A fitted model's guesses for possibly hypothetical materials (not calculations)

ML-r²SCAN+rVV10 run on a-Ge₉S₈₇Te₄ (remark: a learned potential made the glass) finished: ρ = 2.37 g cm⁻³
ML-r²SCAN+rVV10 run on a-Ge₃₉Si₃₃Se₂₈ (remark: a learned potential made the glass) finished: ρ = 4.16 g cm⁻³